# Machine-learning estimates

With ML-r2SCAN+rVV10, we obtain for a (0001)-oriented surface of magnesium fluoride (space group #164) (from the bulk band edges) a valence band maximum below the vacuum level of 10.4 eV.